Surrogate-model predictions

Crystal, Theory, Remark, Interfacial work of separation [J/m^2]
palmierite-type Sr3V2O8(01-12) deposited on cubic La2Hf2O7(110), estimated r2SCAN+rVV10, -, 1.01
Pu2C3-type Y2C3(100) deposited on cubic TaIr3(100), estimated r2SCAN+rVV10, -, 3.37
rhombohedral Bi3Se4(0001) deposited on antifluorite K2S(111), estimated r2SCAN+rVV10, this method failed a lab check: work of separation, 0.23
tetragonal BaNb7O9(001) deposited on cubic PbS(100), estimated r2SCAN+rVV10, this method failed a lab check: work of separation, 1.24